## Sc2Ca2O5 (space group Cmcm), Sc/Ca site exchange, charge: 0
ML-r²SCAN results
antisite pair formation energy (nearby sites): 0.97 eV

## ordered Al17Mo1.5W4.5Pd4Ru (space group C222), W/Mo site exchange, charge: 0
ML-r²SCAN results
antisite pair formation energy (nearby sites): -0.18 eV

## VInO3 (space group P21/c), In/V site exchange, charge: 0
ML-r²SCAN+U results
antisite pair formation energy (nearby sites): 1.12 eV

## MoCa3O6 (space group R3), Ca/Mo site exchange, charge: 0
ML-r²SCAN results
antisite pair formation energy (nearby sites): 3.42 eV